BaNb2O6 (space group Pbam), Mn on Ba's site, in the growth that favours it most; ML-r2SCAN with HSE06 band edges (remark: further charges may be stable); formation energy (EF = Eg/2) 1.23 eV